These calculated values have been blurred a little, so none is exact

Task: estimate the approximate DFT-HSE06 result for a Mg–H defect pair (Mg_Al–H_i) in theta-alumina.
Answer: binding energy E_b ((Mg_Al–H_i)^+1 from Mg_Al^0 + H_i^+1, positive means attraction) 0.36 eV

Q: What does approximate DFT-HSE06 give for a Ta–Y defect pair (Ta_Hf–Y_Zr) in ordered Hf0.5Zr0.5O2 (space group Pc) (alloy in an ordered configuration)?
A: The (0/−1) thermodynamic transition level above the valence band edge is 5.21 eV.

Q: What does approximate DFT-HSE06 give for La on Hf's site next to La on Hf's site in HfO2 (space group Pca21) (remark: the host may rearrange around La_Hf–La_Hf(+2); the host may rearrange around La_Hf(+2))?
A: The binding energy E_b (Fermi level at the host's own trapped hole's level, positive means attraction) is 0.21 eV.

Q: What does approximate DFT-HSE06 give for a Sn–Si defect pair (Sn_Si–Si_i) in c-silicon?
A: The binding energy E_b ((Sn_Si–Si_i)^+2 from Sn_Si^0 + Si_i^+2, positive means attraction) is -0.1 eV.

Task: estimate the approximate DFT-HSE06 result for a Sn–H defect pair (Sn_Si–H_i) in alpha-quartz silica.
Answer: (+1/0) thermodynamic transition level above the valence band edge 4.08 eV

Q: What does approximate DFT-HSE06 give for a B–vacancy defect pair (B_Si–V_Si) in 4H-silicon carbide (space group P63mc) (remark: B_Si–v_Si(0) can rearrange into a lower defect; B_Si–v_Si can rearrange into a lower defect; v_Si can rearrange into a lower defect)?
A: The binding energy E_b ((B_Si–V_Si)^0 from B_Si^0 + V_Si^0, positive means attraction) is 1.07 eV.

Task: estimate the approximate DFT-HSE06 result for a Si–vacancy defect pair (Si_Ge–V_O) in hexagonal germanium dioxide.
Answer: binding energy E_b (neutral pair from neutral constituents, positive means attraction) -1.4 eV

Q: What does approximate DFT-r2SCAN give for Zn migration by the interstitial mechanism in ZrO2 (space group P42/nmc) (tetragonal, charge 0) (remark: The r2SCAN search in the smaller supercell gave a path whose top lies 0.3 eV above this path's highest saddle in that same cell; With this defect the whole of the smaller supercell can distort from the tetragonal structure, and fall in r2SCAN by 1.5 eV; The lowest form's or the saddle's largest moves, in the smaller cell and then in HSE06, add up to over 0.8 Å, so HSE06's value is less sure)?
A: The E_m in the (0 0 1) plane is 1.53 eV.